Properties predicted by machine learning for materials that may not exist (not first-principles results):

With ML-DFT (r2SCAN), we obtain for a (023)-oriented surface of GdZrTa3O11 [#2] a surface formation energy of 1.12 J m-2.
With ML-r2SCAN+rVV10, we obtain for Ge13Si24As12Se51 glass (at.%) (remark: a learned potential made the glass) an E-modulus of 19.3 GPa.
Calculations on glassy Ta30Ni27Hf22Fe21 (at.%) with ML-DFT (r2SCAN) (remark: a learned potential made the glass; the modulus is about 15% above a fully relaxed glass's) yield an E-modulus of 121 GPa.
With ML-hybrid DFT (HSE06), we obtain for Ge-site Al in Ge7Si25 [#1] (remark: further charges may be stable) an acceptor ionization energy (0/1-) of 0.02 eV.
Calculations on SrY2F8 [#42] with ML-hybrid DFT (HSE06) yield an electronic part of the relative permittivity (εel) of 2.22.
With ML-r2SCAN+rVV10, we obtain for La2AlAs5 [#26] an estimated energy band gap of 0.00 eV.
Calculations on the HfNbSe4 homobilayer with ML-r2SCAN+rVV10 (remark: this method failed a lab check) yield a reversible work of separation per unit interface area of 0.337 J m-2.
With ML-r2SCAN with HSE06 band edges, we obtain for Sn on In's site in In6TeO12 [R-3] (remark: further charges may be stable) a charge-state transition level (1+/0) referenced to the VBM of 2.86 eV.
Calculations on the β-Ga2O3/β-(AlxGa1−x)2O3 (x = 0.625) heterojunction on a (−201) β-Ga2O3 substrate with an ML model of a dielectric-dependent hybrid + SOC (remark: this method failed a lab check) yield a conduction band step from β-Ga2O3 to β-Al1.25Ga0.75O3 of 1.03 eV.
Calculations on LiCuV2O6 [#146] with ML-r2SCAN+U yield a me* of 3.4 m0.
Calculations on the (010) surface of RbMoClOF4 [P212121] (from the bulk band edges) with ML-DFT (r2SCAN) yield an ionisation energy of 8.25 eV.
With an ML model of a dielectric-dependent hybrid + SOC, we obtain for the β-Al1.25In0.25Ga0.5O3/β-Al0.75In0.5Ga0.75O3 heterojunction on a (−201) β-Al1.5Ga0.5O3 substrate (remark: this method failed a lab check) a conduction band step from β-Al1.25In0.25Ga0.5O3 to β-Al0.75In0.5Ga0.75O3 of -0.67 eV.